Calculated results with some random noise added

monoclinic HfO2, N_i–Nb_Hf complex
functional: approximate HSE06
remark: Nb_Hf–N_i(-3) can rearrange into a lower defect; Nb_Hf–N_i can rearrange into a lower defect; N_i(-3) can rearrange into a lower defect; the host may rearrange around N_i(-3); N_i can rearrange into a lower defect
binding energy (positive if they attract) (Nb_Hf(0) + N_i(-3) → Nb_Hf–N_i(-3)): 0.51 eV